Within an ML model of a dielectric-dependent hybrid+SOC, the junction between β-Al1.5In0.5O3 and β-AlIn0.5Ga0.5O3 (substrate: β-Al1.25In0.25Ga0.5O3(−201)) (remark: this method failed a lab check) is found to have an E_c(β-AlIn0.5Ga0.5O3) - E_c(β-Al1.5In0.5O3) of -0.71 eV.